Calculated results with some random noise added

approximate DFT-HSE06 gives C on O's site next to In on Hf's site in monoclinic HfO2 (space group P21/c) (remark: the host may rearrange around C_O–In_Hf(+2)) an E_bind for (C(O)-In(Hf))^2+ from C(O)^3+ + In(Hf)^- (positive if bound) of 1.28 eV.